Estimated by a model fitted to DFT

Calculations on AgScO₂(0001) on a SrCN₂(011̄2) substrate with surrogate r2SCAN+rVV10 yield an ideal work of separation (W_sep) of 1.04 J/m².
Calculations on DyH₂(111) on a Ni₃C(112̄3) substrate with surrogate r2SCAN+rVV10 yield an ideal work of separation (W_sep) of 2.95 J/m².
Calculations on N-terminated ε-Fe2N-structured Ta₂N(1̄21̄1) with a V(110) overlayer with surrogate r2SCAN+rVV10 (remark: this method has passed no lab check, and failed one on pairs that react) yield a separation work of 4.73 J/m².
Calculations on YCu₅(0001) on a MgPd(110) substrate with surrogate r2SCAN+rVV10 yield an ideal work of separation (W_sep) of 2.76 J/m².